## Ca2InSnO (P4/mmm, #123)
ML-r2SCAN results
states at Fermi level: 0.245 per eV per atom